# A fitted model's guesses (not first-principles results)

Compound; Symmetry; Theory; Bulk modulus [GPa]
Mg2Ir5B; I4mm; ML-DFT (r2SCAN); 227